LiTi2V3O8 [R-3m]
functional: ML-r2SCAN+U
formation energy: -2.80 eV per atom

Ga0.5In0.5P/Al0.125Ga0.875As0.75Sb0.25 interface (substrate: GaAs(110))
functional: ML-HSE06 + spin-orbit coupling
remark: this method failed a lab check
electron barrier from the first layer into the second: -0.02 eV

Zr on top of a-ZrO2
functional: ML-r²SCAN
remark: a learned potential made the glass
unrelaxed work of separation: 4.24 J/m²

B2BiSc2 [P-6m2, hexagonal], (0001) surface
functional: an ML model of the study of adsorption in HSE06 (starting from r2SCAN+rVV10's structures)
adsorption energy of S by HSE06: -2.75 eV

In2SSc3 [R-3m, rhombohedral]
functional: ML-r²SCAN
resistivity at 300 K: 41.4 μΩ cm

In0.6875Al0.0625Ga0.25As/Ge0.65625Si0.34375 interface (substrate: AlP0.75Sb0.25(001))
functional: ML-HSE06 + spin-orbit coupling
remark: this method failed a lab check
hole barrier from the first layer into the second: -0.08 eV

Y3ScPd4Au3 [P-3], (10-11) surface
functional: ML-r²SCAN
work function: 3.62 eV

Zn(PO2)F3 [P63/m], (10-10) surface
functional: ML-r2SCAN+rVV10
ionization potential: 8.63 eV

Ca3Mn2Si4O14 [C2/c]
functional: ML-r2SCAN+U
estimated band gap: 1.93 eV

Ba3NOPm3Tl2 [P4mm, tetragonal]
functional: ML-r2SCAN+rVV10
shear modulus: 31.7 GPa

CeO3 [Cmcm], neutral O vacancy, O-rich
functional: ML-r2SCAN+rVV10
formation energy: 0.20 eV

Cs2Np2PuTe6 [C2/m, monoclinic]
functional: ML-r2SCAN+rVV10
bulk modulus: 22.6 GPa